Estimated by a model fitted to DFT

ML-r²SCAN predicts that H migration by the interstitial mechanism in LaAlO3 (space group R-3c) (rhombohedral, charge +1) has a migration barrier of 0.46 eV. estimated HSE gives Pd migration by the interstitial mechanism in HfO2 (space group P21/c) (monoclinic, charge +1) a migration barrier of 2.88 eV. ML-estimated r²SCAN predicts that V_C-mediated Cl_C diffusion in 3C-silicon carbide (q=-1) has a migration barrier of 4.12 eV. ML-HSE predicts that Asᵢ diffusion in bixbyite yttrium(III) oxide (q=+1) has a migration barrier of 1.1 eV. estimated HSE gives Ptᵢ diffusion in corundum aluminium oxide (q=+1) a migration barrier of 1.81 eV. surrogate r²SCAN predicts that Bi migration by the interstitial mechanism in GaN (space group P63mc) (wurtzite, charge +1) has a migration barrier of 1.38 eV. ML-predicted HSE predicts that Ge migration by the interstitial mechanism in ZrSiO4 (space group I41/amd) (zircon-type, charge +2) has a migration barrier of 0.6 eV. surrogate r²SCAN gives interstitial vanadium diffusion in anatase titania (q=+2) a migration barrier of 1.34 eV. surrogate r²SCAN gives Coᵢ diffusion in germanium (q=+2) a migration barrier of 0.36 eV. ML-predicted r²SCAN predicts that Se migration by the vacancy mechanism in C (space group Fd-3m) (diamond-cubic, on C's site, paired with a vacancy of C, charge -2) has a migration barrier of 8.53 eV. ML-estimated r²SCAN gives Wᵢ diffusion in monoclinic zirconium oxide (q=0) a migration barrier of 2.78 eV. surrogate r²SCAN predicts that Ruᵢ diffusion in aluminum arsenide (q=+1) has a migration barrier of 0.82 eV.